Machine-learning estimates for real and hypothetical materials (not calculations)

I4/mcm CuAl2(110) on R-3m Ba2NF(0001) | ML-r2SCAN+rVV10 | interfacial dipole 1.70 eV
P21/c Pd7Se2(10-1) on F-43m InAs(110) | ML-r2SCAN+rVV10 | interfacial dipole 0.42 eV